Properties predicted by machine learning for possibly hypothetical materials (not first-principles results).

According to ML-r2SCAN meta-GGA, N in W at 600 K has a grain boundary segregation free energy of -2.8 eV.